Machine-learning estimates, not calculations

According to ML-predicted HSE06, the Ca_Si substitutional defect next to the F-on-O substitution in orthorhombic Si2N2O has a binding energy (positive if they attract) (between neutral defects) of 5.4 eV.